| Formula | Space group | Theory | Vibrational free energy (50 K) [meV/atom] |
|---|---|---|---|
| Ag2SnTe2S | Cmc2_1 | ML-r2SCAN+rVV10 | 19.4 |